Formula; Functional; Unrelaxed work of separation [J/m²]
1L ZrS₂ contacted by TiC (100); ML-r2SCAN+rVV10; 0.63